Surrogate-model predictions

ML-estimated hybrid DFT (HSE06) predicts that In_Zn–Sr_Zn in ZnSe has an E_bind ((In_Zn–Sr_Zn)^+ from In_Zn^+ + Sr_Zn^0, positive = bound) of 0.02 eV. estimated hybrid DFT (HSE06) gives Be_C–Pd_C in cubic diamond (C) an E_bind ((Be_C–Pd_C)^2+ from Be_C^+ + Pd_C^+, positive = bound) of 6.05 eV. estimated hybrid DFT (HSE06) predicts that Si_Sn–Y_Sn in rutile SnO2 has an E_bind (neutral pair from neutral constituents, positive = bound) of 0.86 eV. ML-predicted hybrid DFT (HSE06) gives C_In–Na_In in InP an E_bind ((C_In–Na_In)^- from C_In^+ + Na_In^2-, positive = bound) of 1.05 eV. ML-estimated hybrid DFT (HSE06) gives Al_Ga–As_Ga in GaAs an E_bind (neutral pair from neutral constituents, positive = bound) of 0.08 eV. estimated hybrid DFT (HSE06) gives Fe_i–N_i in Si an E_bind (Fermi energy at the conduction band edge, positive = bound) of 1.17 eV. ML-estimated hybrid DFT (HSE06) predicts that Ga_C–Ti_Si in 4H-SiC has an E_bind ((Ga_C–Ti_Si)^2+ from Ga_C^2+ + Ti_Si^0, positive = bound) of 0.76 eV. ML-estimated hybrid DFT (HSE06) gives Sc_Ge–Ti_Ge in α-quartz GeO2 (space group P3_121) an E_bind ((Sc_Ge–Ti_Ge)^+ from Sc_Ge^+ + Ti_Ge^0, positive = bound) of 0.56 eV. surrogate hybrid DFT (HSE06) gives P_N–Mn_i in GaN an E_bind ((P_N–Mn_i)^3+ from P_N^0 + Mn_i^3+, positive = bound) of 0.46 eV. estimated hybrid DFT (HSE06) predicts that Nb on Zn's site next to Zr on Zn's site in ZnTe (space group F-43m) has an E_bind (neutral pair from neutral constituents, positive = bound) of 0.29 eV. surrogate hybrid DFT (HSE06) gives Si on In's site next to interstitial Na in bixbyite In2O3 (space group Ia-3) an E_bind (neutral pair from neutral constituents, positive = bound) of 0.08 eV. ML-hybrid DFT (HSE06) gives S_O–Fe_i in beta-Ga2O3 (space group C2/m) an E_bind ((S_O–Fe_i)^+ from S_O^0 + Fe_i^+, positive = bound) of -0.01 eV. ML-predicted hybrid DFT (HSE06) gives Zn_Al–Mn_i in AlN an E_bind ((Zn_Al–Mn_i)^- from Zn_Al^- + Mn_i^0, positive = bound) of 0.36 eV. ML-estimated hybrid DFT (HSE06) gives Al_Sr–Cl_O in tetragonal SrTiO3 an E_bind (Fermi energy at the conduction band edge, positive = bound) of 0.24 eV. surrogate hybrid DFT (HSE06) gives Sn_Zr–Sn_Zr in monoclinic ZrO2 an E_bind ((Sn_Zr–Sn_Zr)^0 from Sn_Zr^0 + Sn_Zr^0, positive = bound) of 0.12 eV. ML-estimated hybrid DFT (HSE06) gives Si_B–Sn_B in h-BN (space group P6_3/mmc) an E_bind (Fermi energy at the conduction band edge, positive = bound) of 0.47 eV.